| crystal | symmetry | functional | onset of direct absorption at 10 per μm [eV] |
|---|---|---|---|
| AgPdNbO4 | I4/mcm, no. 140 | ML-r2SCAN shifted to the HSE06 gap | 3.5 |
| Se6H14Ge3I2O6 | P21212, no. 18 | ML-r2SCAN+rVV10 shifted to the HSE06 gap | 3.9 |
| AgVF6 | R-3, no. 148 | ML-r2SCAN shifted to the HSE06 gap | 2.4 |
| LiVRhGa | F-43m, no. 216 | ML-r2SCAN shifted to the HSE06 gap | 1.2 |
| Ac4O4(VO4)Br | P42/m, no. 84 | ML-r2SCAN shifted to the HSE06 gap | 5.2 |
| Cs6MgTi3Cd2S12 | P4/mmm | ML-r2SCAN+rVV10 shifted to the HSE06 gap | 3.5 |
| RbCuHfTe2S | Cmcm, no. 63 | ML-r2SCAN shifted to the HSE06 gap | 1.9 |
| GdBiMo2O9 | P-1 | ML-r2SCAN shifted to the HSE06 gap + SOC | 4.3 |
| Hg3SbS4Cl | P63mc | ML-r2SCAN shifted to the HSE06 gap | 3.2 |
| NiP3H12IrF9 | Pnnm, no. 58 | ML-r2SCAN shifted to the HSE06 gap + SOC | 5.2 |
| BaCdO2 | Cmcm, no. 63 | ML-r2SCAN shifted to the HSE06 gap | 4.1 |
| Cu2AgSn6SbP2Se15 | P21/c, no. 14 | ML-r2SCAN+rVV10 shifted to the HSE06 gap | 1.6 |
| Na2LuVSiO7 | P-1, no. 2 | ML-r2SCAN shifted to the HSE06 gap | 5.0 |
| (NO2)ClO4 | C2/c, no. 15 | ML-r2SCAN+rVV10 shifted to the HSE06 gap | 4.3 |
| CaCeF6 | R-3, no. 148 | ML-r2SCAN shifted to the HSE06 gap | 6.1 |
| BaCa2O3 | P2/m | ML-r2SCAN shifted to the HSE06 gap | 5.1 |
| BiInSeS2 | P1, no. 1 | ML-r2SCAN+rVV10 shifted to the HSE06 gap | 2.6 |
| lead indium tantalate | C2/m, no. 12 | ML-r2SCAN shifted to the HSE06 gap | 4.3 |
| NaSr2BiTe | P4/mmm, no. 123 | ML-r2SCAN+rVV10 shifted to the HSE06 gap | 2.0 |
| Sc2WN4 | Fmm2, no. 42 | ML-r2SCAN shifted to the HSE06 gap | 3.0 |
| (NbF4)(GaF4) | Pbcm, no. 57 | ML-r2SCAN+rVV10 shifted to the HSE06 gap | 7.2 |
| LiKYS3 | Cmcm | ML-r2SCAN shifted to the HSE06 gap | 2.5 |
| NiCoP2O7 | C2 | ML-r2SCAN+U shifted to the HSE06 gap | 6.3 |
| SrMg3Ge4O12 | P21/m, no. 11 | ML-r2SCAN+U shifted to the HSE06 gap | 6.2 |
| Ag9RhAu2F18 | C2221, no. 20 | ML-r2SCAN shifted to the HSE06 gap + SOC | 1.9 |
| YGeF7 | P21/c, no. 14 | ML-r2SCAN+rVV10 shifted to the HSE06 gap | 9.5 |
| La2Ag2Te2SeS | P4mm, no. 99 | ML-r2SCAN shifted to the HSE06 gap | 2.6 |
| Mn2ZrSnO6 | Pna21 | ML-r2SCAN+U shifted to the HSE06 gap | 4.9 |
| YCuSnTe3 | Pnma, no. 62 | ML-r2SCAN+rVV10 shifted to the HSE06 gap | 2.0 |
| Ba5PdSe4 | I4/mmm | ML-r2SCAN+rVV10 shifted to the HSE06 gap | 1.6 |
| CsIn(SO4)2 | C2/m | ML-r2SCAN shifted to the HSE06 gap | 7.4 |
| Ag2Zn3F8 | C2/m, no. 12 | ML-r2SCAN shifted to the HSE06 gap | 6.5 |